Estimated by a model fitted to DFT

ML-predicted r2SCAN+rVV10 run on P-3m1 Sb2Te(0001) on I41/amd GdVO4(100) (remark: this method failed a lab check: work of separation) finished: work of separation = 0.3 J/m²
ML-predicted r2SCAN+rVV10 run on rock salt-structured HfC(001)/Ce(001) interface (remark: this method has passed no lab check, and failed one on pairs that react) finished: work of separation = 2.6 J/m²
ML-predicted r2SCAN+rVV10 run on Fm-3m Al(110) on R-3m KYS2(10-14) (remark: this method failed a lab check: work of separation) finished: work of separation = 0.7 J/m²
ML-predicted r2SCAN+rVV10 run on orthorhombic Rb₂Se₃(010) grown on orthorhombic ZnSb(100) finished: work of separation = 0.3 J/m²